ML-r2SCAN with HSE06's shift predicts that amorphous Ti47Si33Y20 oxide (remark: a learned potential made the glass; this method failed a lab check) has a predicted Tauc optical gap of 4.38 eV.
ML-r2SCAN with HSE06's shift gives non-crystalline Hf0.65Zr0.18P0.17O2.08 (remark: a learned potential made the glass; this method failed a lab check) a predicted Tauc optical gap of 5.47 eV.
ML-r2SCAN with HSE06's shift predicts that amorphous Fe54Hf33Sc13 oxynitride with 42% N (remark: a learned potential made the glass; this method failed a lab check) has a predicted Tauc optical gap of 3.14 eV.
ML-r2SCAN with HSE06's shift predicts that non-crystalline Si0.64Al0.26Ti0.1O1.87 (remark: a learned potential made the glass; this method failed a lab check) has a predicted Tauc optical gap of 4.59 eV.
ML-r2SCAN with HSE06's shift predicts that non-crystalline Si0.51Ti0.49O2 (remark: a learned potential made the glass; this method failed a lab check) has a predicted Tauc optical gap of 4.53 eV.
ML-r2SCAN with HSE06's shift predicts that non-crystalline Si0.54Y0.32Al0.08La0.06O1.77 (remark: a learned potential made the glass; this method failed a lab check) has a predicted Tauc optical gap of 6.47 eV.
ML-r2SCAN with HSE06's shift predicts that amorphous Ag40Hf60 (remark: a learned potential made the glass; this method failed a lab check) has a predicted Tauc optical gap of 2.44 eV.
ML-r2SCAN with HSE06's shift gives non-crystalline Zr0.74Ba0.26O1.74 (remark: a learned potential made the glass; this method failed a lab check) a predicted Tauc optical gap of 5.24 eV.
ML-r2SCAN with HSE06's shift predicts that amorphous Y48Al30Sn22 oxide (remark: a learned potential made the glass; this method failed a lab check) has a predicted Tauc optical gap of 4.35 eV.
ML-r2SCAN with HSE06's shift gives amorphous Si47Ca32Ge21 oxide (remark: a learned potential made the glass; this method failed a lab check) a predicted Tauc optical gap of 5.54 eV.
ML-r2SCAN with HSE06's shift gives non-crystalline Si0.71Nb0.29O2.15 (remark: a learned potential made the glass; this method failed a lab check) a predicted Tauc optical gap of 4.85 eV.
ML-r2SCAN with HSE06's shift predicts that non-crystalline Y0.72Bi0.28O1.5 (remark: a learned potential made the glass; this method failed a lab check) has a predicted Tauc optical gap of 3.56 eV.
ML-r2SCAN with HSE06's shift predicts that non-crystalline hafnium silicon strontium oxynitride (Si/(Hf+Si+Sr) = 0.12, Sr/(Hf+Si+Sr) = 0.05, N/(N+O) = 0.17) (remark: a learned potential made the glass; this method failed a lab check) has a predicted Tauc optical gap of 4.21 eV.
ML-r2SCAN with HSE06's shift gives non-crystalline Ta0.52Al0.3Nb0.18O2.2 (remark: a learned potential made the glass; this method failed a lab check) a predicted Tauc optical gap of 4.52 eV.
ML-r2SCAN with HSE06's shift predicts that non-crystalline Sb0.36Se0.35Te0.29 (remark: a learned potential made the glass; this method failed a lab check) has a predicted Tauc optical gap of 0.96 eV.
ML-r2SCAN with HSE06's shift gives a-Ga0.71As0.29 (remark: a learned potential made the glass; this method failed a lab check) a predicted Tauc optical gap of 0.90 eV.